formula & symmetry & functional & resistivity times mean free path [×10⁻¹⁶ Ω m²] \\
\hline
Na$_{12}$Ce$_3$CdF$_{30}$ & Pm-3m, No. 221 & ML-DFT-r2SCAN & 145 \\
Zn9Pt6Au15O10 & C2/m & ML-DFT-r2SCAN & 29 \\
ScAg2Al & P63/mmc & ML-DFT-r2SCAN & 14 \\
Cd$_2$AgAl$_6$ & C2/m, No. 12 & ML-DFT-r2SCAN & 9 \\
Mo5SnS2 & Imm2 & ML-DFT-r2SCAN & 19 \\
Au$_{14}$GaSi & Amm2, No. 38 & ML-DFT-r2SCAN & 14 \\
Y$_3$AgZn$_4$ & Pmmm, No. 47 & ML-DFT-r2SCAN & 15 \\
NbPdPt$_6$ & Fmmm, No. 69 & ML-DFT-r2SCAN & 12 \\
Ca3Mg2Ga7 & R-3m & ML-DFT-r2SCAN & 15 \\
GdB4 & P4/mbm & ML-DFT-r2SCAN & 40 \\
GdCr3Ir6 & Fmmm & ML-DFT-r2SCAN & 16 \\
MgZn6Pd24Au2 & Cm & ML-DFT-r2SCAN & 13 \\